Machine-learning estimates, not calculations

- HfRu(110)/Co$_{2}$MnGa(110): surrogate r²SCAN+rVV10 work of separation 4.43 J/m^2